Values estimated by a neural network for known or invented materials (not simulated directly)

Calculations on Cr3Rh7Mg6 (space group C222) with ML-r2SCAN meta-GGA yield a density of 7.10 g/cm³.

With ML-r2SCAN meta-GGA, we obtain for monoclinic Yb2Cr2C3 (space group C2/m) a lead of parallel spins over the best other order of -6 meV per magnetic atom.

With ML-revTPSS, we obtain for tetragonal FrCo2P2 (space group P42/mnm) a volume of 19.8 Å³/atom.

Calculations on monoclinic LaY2AcS4 (space group P2/m) with ML-r2SCAN meta-GGA yield a daylight through a 10 nm film of 77.1 %.

With ML-r2SCAN+rVV10, we obtain for cubic CaSi2B2O8 (space group F-43m) a vibrational free energy (200 K) of 103.4 meV/atom.

Calculations on hexagonal Hf3AgC2 (space group P63/mmc) with ML-r2SCAN meta-GGA yield an interband ε2 (2 eV) of 14.0.

With ML-r2SCAN meta-GGA, we obtain for orthorhombic MoIrAs (space group Pnma) an elastic constant (C12) of 183 GPa.

Calculations on tetragonal Sr2CaSbPt2 (space group I4/mcm) with ML-r2SCAN+rVV10 yield a states at the Fermi level of 0.379 per eV per atom.